Machine-learning estimates, not calculations

| compound | system | theory | migration barrier [eV] |
|---|---|---|---|
| ordered zinc blende GaInAs2 | helium hopping between interstitial positions, q=+2 | ML-r2SCAN meta-GGA | 0.76 |